1. AlVO4 in Pbcn: ML-r2SCAN+rVV10 modulus of elasticity 311 GPa
2. Cs4NbBrCl10F2 in C2/c: ML-r2SCAN+rVV10 modulus of elasticity 15.4 GPa
3. ZnIn6Ga6Ni4 in P4/mmm: ML-DFT-r2SCAN modulus of elasticity 79 GPa
4. MnCr2PtF8 in P-1: ML-DFT-r2SCAN modulus of elasticity 73 GPa
5. SiH6F6N3P in R-3m: ML-r2SCAN+rVV10 modulus of elasticity 27.4 GPa
6. Fe2AlRh3S8 in R-3m: ML-r2SCAN+rVV10 modulus of elasticity 119 GPa
7. Li2GaMoSe5 in I-4: ML-r2SCAN+rVV10 modulus of elasticity 28.0 GPa
8. SrCaSc4O8 in R3m: ML-DFT-r2SCAN modulus of elasticity 132 GPa